Machine-learning estimates, not calculations

## HgIn(10-14)/WTe2(001)
ML-estimated r2SCAN+rVV10 results
work of separation: 0.57 J m-2

## P4/nmm TmOI(001) on F-43m AlP(100)
ML-estimated r2SCAN+rVV10 results
work of separation: 0.49 J m-2